Au(001) on Ta3N5(110) (pseudobrookite structure) | ML-r2SCAN+rVV10 with HSE06 band edges | n-type Schottky barrier height 0.60 eV
Ca3Ga5 (Cmcm), (100) surface | ML-DFT (r2SCAN) | work function 3.46 eV
SrSn₂O₆ (strontium tin oxide) (P1, triclinic), temp. 300 K | ML-r2SCAN+U | isotopically pure lattice thermal conductivity 4.4 W/m·K
In₅Ga₁₀O₃ (indium gallium oxide) (P2₁2₁2₁, orthorhombic) | ML-DFT (r2SCAN) (remark: without LO-TO splitting) | highest-frequency Γ mode without LO–TO splitting 442 cm^-1
intermetallic Pt₃InMn₅(201̄) (C2/m, monoclinic) | ML-DFT (r2SCAN) | work function 4.21 eV
Cr₅Si₃B (P6₃/mcm, hexagonal) | ML-DFT (r2SCAN) | modulus of rigidity 148 GPa
ScC3 (Cmcm), Sc migration by the interstitial mechanism, path: the easiest | ML-r2SCAN+rVV10 on a learned potential's paths | migration energy 0.95 eV
GaAl3Sb4 (P-43m), Si on Ga's site, in the growth that favours it most | ML-r2SCAN+rVV10 with HSE06 band edges (remark: further charges may be stable) | defect formation energy E^f for a mid-gap Fermi level 0.65 eV
TiTcO4 (Cmmm) | ML-DFT (r2SCAN) | modulus of rigidity 106 GPa
amorphous Bi60Si15Ge14W11 oxide | ML-r2SCAN+rVV10 (remark: a learned potential made the glass) | density 7.07 g/cc
La₂NiTe₃ (lanthanum nickel telluride) (Pnma, orthorhombic) | ML-r2SCAN+rVV10 | modulus of rigidity 28.1 GPa
C₂₀H₂₀N₄O₆S₂ (P1̄, triclinic), holmium-for-hydrogen substitution (HoH), under the most favorable growth conditions for the defect | ML-r2SCAN with HSE06 band edges (remark: further charges may be stable) | defect formation energy E^f for a mid-gap Fermi level 4.35 eV